amorphous Hf<sub>0.58</sub>Si<sub>0.26</sub>La<sub>0.16</sub>O<sub>x</sub> was studied in ML-r²SCAN with HSE06's shift (remark: a learned potential made the glass; this method failed a lab check), where its predicted Tauc gap equals 5.79 eV.

amorphous lanthanum titanium oxynitride (La<sub>0.57</sub>Ti<sub>0.43</sub>O<sub>1.47</sub>N<sub>0.163</sub>) was studied in ML-r²SCAN with HSE06's shift (remark: a learned potential made the glass; this method failed a lab check), where its predicted Tauc gap equals 3.90 eV.

Within ML-r²SCAN with HSE06's shift, amorphous silicon yttrium aluminum oxynitride (Si<sub>0.75</sub>Y<sub>0.14</sub>Al<sub>0.11</sub>O<sub>1.037</sub>N<sub>0.559</sub>) (remark: a learned potential made the glass; this method failed a lab check) is found to have a predicted Tauc gap of 5.06 eV.

Within ML-r²SCAN with HSE06's shift, amorphous boron silicon aluminum oxynitride (B<sub>0.38</sub>Si<sub>0.34</sub>Al<sub>0.28</sub>O<sub>0.529</sub>N<sub>0.761</sub>) (remark: a learned potential made the glass; this method failed a lab check) is found to have a predicted Tauc gap of 4.83 eV.